Estimated by a model fitted to DFT

| compound | method | remark | work per unit area to separate the interface into two free surfaces [J m-2] |
|---|---|---|---|
| ScSb(100) covered by Ru5Si3(010) | surrogate r²SCAN+rVV10 | - | 2.26 |
| Cu3Al(001) covered by NbB(010) | surrogate r²SCAN+rVV10 | - | 3.79 |
| Fm-3m Pd(111) on Pnma Ni2Si(001) | surrogate r²SCAN+rVV10 | - | 4.55 |
| YAlO3(100) covered by Si2N2O(110) | surrogate r²SCAN+rVV10 | - | 1.92 |
| AlPO4(10-10) covered by Nb2O5(100) | surrogate r²SCAN+rVV10 | - | 1.22 |
| ZnGeAs2(110) covered by InS(100) | surrogate r²SCAN+rVV10 | - | 0.74 |
| ZnGeAs2(100) covered by Au(100) | surrogate r²SCAN+rVV10 | this method failed a lab check: work of separation | 1.47 |
| Pd7Se2(001) covered by CoGe(110) | surrogate r²SCAN+rVV10 | - | 2.87 |
| R-3m RbErO2(0001) on P63/mmc Sc2O2S(0001) | surrogate r²SCAN+rVV10 | - | 0.31 |
| Na(100) covered by VTc(100) | surrogate r²SCAN+rVV10 | - | 1.28 |
| ScAl3N4(010) [wurtzite (11-20)] covered by Zr2InN(0001) | surrogate r²SCAN+rVV10 | this method failed a lab check: work of separation | 2.58 |
| I4/mcm Mo5Si3(100) on P-3m1 Nd2O2S(0001) | surrogate r²SCAN+rVV10 | this method failed a lab check: work of separation | 1.46 |
| Pd3Sn(100) covered by Cs(100) | surrogate r²SCAN+rVV10 | - | 1.45 |
| P63/mmc Ru(10-10) on P21/c HfO2(11-1) | surrogate r²SCAN+rVV10 | this method failed a lab check: work of separation | 1.68 |
| Ti3Al(0001) covered by In(101) | surrogate r²SCAN+rVV10 | - | 2.53 |
| Nb3B4(101) covered by Pt(100) | surrogate r²SCAN+rVV10 | - | 5.79 |